{"compound": "In0.6875Al0.3125P/Si0.09375Ge0.90625 heterostructure on Si0.5Ge0.5(001)", "method": "ML-HSE06 + spin-orbit coupling", "remark": "this method failed a lab check", "valence band lineup (In0.6875Al0.3125P measured from Si0.09375Ge0.90625) [eV]": -1.0}
{"compound": "Ta7B2", "space_group": "Cmmm", "method": "ML-r²SCAN", "predicted bandgap [eV]": 0.0}
{"compound": "KPbYCl6", "space_group": "P-31c", "system": "(0001) facet", "method": "ML-r²SCAN+rVV10", "surface energy [J/m^2]": 0.2}
{"compound": "Sr3Ga3AsSi2O14", "space_group": "C2", "system": "Ga_Si + Si_Ga antisite pair, charge: 0", "method": "ML-r²SCAN", "total energy change on exchanging the positions of two nearby atoms [eV]": 1.0}